Estimated by a model fitted to DFT

{"formula": "Cu(111)–diamond-type C(110) interface", "xc": "surrogate r2SCAN+rVV10", "remark": "this method failed its lab check", "separation work [J m⁻²]": 3.19}
{"formula": "α-B6O(01-12)/antiperovskite Sr3BiN(100) stack", "xc": "surrogate r2SCAN+rVV10", "ideal work of separation (W_sep) [J m⁻²]": 2.01}
{"formula": "cubic Pd3Sn(111)/rhombohedral IrF3(0001) stack", "xc": "surrogate r2SCAN+rVV10", "remark": "this method failed a lab check: work of separation", "ideal work of separation (W_sep) [J m⁻²]": 1.67}
{"formula": "Zr(0001)–Pd2Si(11−21) interface", "xc": "surrogate r2SCAN+rVV10", "remark": "this method has passed no lab check, and failed one on pairs that react", "separation work [J m⁻²]": 3.86}
{"formula": "P4/nmm AgLaOS(001) on I-42m Cu2HgSiTe4(001)", "xc": "surrogate r2SCAN+rVV10", "ideal work of separation (W_sep) [J m⁻²]": 1.04}
{"formula": "hexagonal Ti2AlC(0001)/tetragonal Co2B(101) stack", "xc": "surrogate r2SCAN+rVV10", "ideal work of separation (W_sep) [J m⁻²]": 5.13}
{"formula": "Fm-3m CaF2(110) on Fm-3m GeTe(100)", "xc": "surrogate r2SCAN+rVV10", "ideal work of separation (W_sep) [J m⁻²]": 0.29}
{"formula": "Fd-3m YPt2(110) on Pnma ZrPtGe(100)", "xc": "surrogate r2SCAN+rVV10", "ideal work of separation (W_sep) [J m⁻²]": 3.98}
{"formula": "hexagonal La(0001)/monoclinic Ba3P14(010) stack", "xc": "surrogate r2SCAN+rVV10", "remark": "this method failed a lab check: work of separation", "ideal work of separation (W_sep) [J m⁻²]": 2.01}
{"formula": "α-V3S(101)/tetragonal Mo5Si3(110) stack", "xc": "surrogate r2SCAN+rVV10", "ideal work of separation (W_sep) [J m⁻²]": 3.8}
{"formula": "Fd-3m Ti2C(100) on P-6m2 NbN(10-10)", "xc": "surrogate r2SCAN+rVV10", "ideal work of separation (W_sep) [J m⁻²]": 2.73}
{"formula": "Fm-3m TaC(100) on C2/m Ni3Sn4(100)", "xc": "surrogate r2SCAN+rVV10", "ideal work of separation (W_sep) [J m⁻²]": 2.68}
{"formula": "rutile IrO2(100)/1T'-MoTe2(001) stack", "xc": "surrogate r2SCAN+rVV10", "ideal work of separation (W_sep) [J m⁻²]": 0.52}
{"formula": "cubic V3Ge(100)/cubic AgSbF6(100) stack", "xc": "surrogate r2SCAN+rVV10", "remark": "this method failed a lab check: work of separation", "ideal work of separation (W_sep) [J m⁻²]": 2.04}
{"formula": "cubic V3Ge(100)/cubic Ca3SnO(100) stack", "xc": "surrogate r2SCAN+rVV10", "remark": "this method failed a lab check: work of separation", "ideal work of separation (W_sep) [J m⁻²]": 1.57}
{"formula": "InSe(0001) (P-6m2)/tetragonal ZrO2(101) stack", "xc": "surrogate r2SCAN+rVV10", "ideal work of separation (W_sep) [J m⁻²]": 0.29}